Neural-network predictions for possibly hypothetical materials.

compound, space group, case, theory, remark, result
Ag3BaRb5S9Ti2, P-1, -, ML-r2SCAN, -, ΔHf -1.37 eV/atom
Ba20Te3Se9, I4/mcm, -, ML-r2SCAN, -, predicted energy band gap 0.00 eV
BeIn4Te7, P21, (10-2) face, ML-r2SCAN, -, surface energy γ 0.28 J/m2
AlBa4F7Mg2O4, I4/mcm, -, ML-r2SCAN, without LO-TO splitting, highest phonon wavenumber at q = 0 (without LO–TO splitting) 719 1/cm
Al0.6Si0.4N1.13 on Si, -, -, ML-r2SCAN with hybrid band edges, a learned potential made the glass; this method failed a lab check, conduction band offset (Al0.6Si0.4N1.13 relative to Si) 1.19 eV
Fm-3m KCl(100) on P4/nmm CuMnAs(001), -, -, ML-r2SCAN+rVV10, this method failed a lab check, interface separation energy 0.49 J/m2
Zn, P4132, dilute Rh solute, ML-r2SCAN, -, ΔH_sol (elemental solute reference) -1.07 eV
CaO2V, I41/amd, -, ML-HSE06, -, ε∞ 4.36
"LaIn0.75Al0.25O3/PbZrO3, (001) orientation, at the in-plane lattice constant of K0.5Ag0.5NbO3", -, -, an ML model of a dielectric-dependent hybrid + spin-orbit coupling, this method failed a lab check, band offset CBM(PbZrO3) − CBM(LaAl0.25In0.75O3) -1.52 eV
Cu4O24TcV6W, P21/c, -, ML-r2SCAN+U, -, me* 7.4 mₑ
Mn2Pd8Sb, C2/m, -, ML-r2SCAN, -, Drude plasma frequency 3.40 eV
Nb7Ti, P4/mmm, (113) face, ML-r2SCAN+rVV10, -, surface energy γ 2.60 J/m2
Ca2O3Rh, Immm, -, ML-r2SCAN, -, ΔHf -2.33 eV/atom
Im-3m Ra(110) on F-43m AlAs(110), -, -, ML-r2SCAN+rVV10, this method failed a lab check, interface separation energy 1.15 J/m2
amorphous Si38Y36Mg26 oxide, -, -, ML-r2SCAN, a learned potential made the glass, formation energy -3.27 eV/atom
MgTiO3, Pbca, Al on Ti's site, ML-HSE06, further charges may be stable, charge-state transition level (0/-1) referenced to the VBM 1.09 eV
TaRe3N6, P63/mcm, (0001) surface, ML-r2SCAN, -, surface energy γ 2.18 J/m2
Hf2Sc2Se15Sn2W2, Cmc21, temperature: 300, ML-r2SCAN, -, mean κ_lat at 300 K with no phonon–isotope scattering (r2SCAN phonon BTE) 2.78 W m-1 K-1
"Sr0.5Ca0.5Hf0.25Sn0.75O3/KNbO3, (001) orientation, at the in-plane lattice constant of Sr0.5Pb0.5TiO3", -, -, an ML model of a dielectric-dependent hybrid + spin-orbit coupling, this method failed a lab check, band offset CBM(KNbO3) − CBM(Sr0.5Ca0.5Hf0.25Sn0.75O3) -2.18 eV
KCdAlTe3, P1, -, ML-r2SCAN, without LO-TO splitting, highest phonon wavenumber at q = 0 (without LO–TO splitting) 336 1/cm
"film of cubic ScSb(100) on cubic ScNiSb(110), fit 2", -, -, ML-r2SCAN+rVV10, this method failed a lab check, interface separation energy 1.56 J/m2
amorphous Co59Li36Si5 oxide, -, -, ML-r2SCAN+rVV10, a learned potential made the glass, Young's modulus (Y) 90 GPa
In2LaRu2, C2/m, (010) face, ML-r2SCAN+rVV10, -, surface energy γ 1.28 J/m2
AlSb/In0.4375Al0.5625As0.4375P0.5625 on InAs(001), -, -, ML-HSE06 + spin-orbit coupling, this method failed a lab check, band offset VBM(AlSb) − VBM(In0.4375Al0.5625As0.4375P0.5625) 0.48 eV
"β-Al1.25In0.5Ga0.25O3/β-Ga1.25Al0.75O3, (010) orientation, at the in-plane lattice constant of β-AlLuO3", -, -, an ML model of a dielectric-dependent hybrid + spin-orbit coupling, this method failed a lab check, band offset VBM(β-Al1.25In0.5Ga0.25O3) − VBM(β-Al0.75Ga1.25O3) -0.13 eV
IrSe6SiSr2, P-1, -, ML-r2SCAN, -, mean κ_lat at 300 K with no phonon–isotope scattering (r2SCAN phonon BTE) 0.84 W m-1 K-1
Ru(0001) deposited on TiSi-terminated Ti5Si3(0001) (Mn5Si3 structure), -, -, ML-r2SCAN+rVV10, this method failed a lab check, work of interfacial separation per unit area 4.69 J/m2
"Ga0.5625In0.4375As/AlSb, (001) orientation, at the in-plane lattice constant of InP", -, -, ML-HSE06 + spin-orbit coupling, this method failed a lab check, band offset CBM(AlSb) − CBM(In0.4375Ga0.5625As) 0.84 eV
C4H3N3O4, P21/c, -, ML-r2SCAN, -, high-frequency dielectric constant ε∞ (r2SCAN) 2.96
"S-Te-Sn glass (15 at.% Te and 5 at.% Sn, balance S)", -, -, ML-r2SCAN+rVV10, a learned potential made the glass, mass density (ρ) 2.98 g/cm3
LiSbSe2, Pnma, -, ML-r2SCAN+D4, -, predicted energy band gap 1.55 eV
Ge0.8Nb0.2O1.8N0.2 on GaN, -, -, ML-r2SCAN with hybrid band edges, a learned potential made the glass; this method failed a lab check, conduction band offset (Ge0.8Nb0.2O1.8N0.2 relative to GaN) 1.10 eV